These calculated values have been blurred a little, so none is exact

Within approximate HSE06, N in place of one O atom paired with Sn on the Si site in α-quartz SiO2 in P3221 (remark: the host may rearrange around N_O–Sn_Si(+3); N_O–Sn_Si(+3) may not be converged; the host may rearrange around N_O–Sn_Si(+2)) is found to have a transition level above valence band (+3/+2) of 0.55 eV.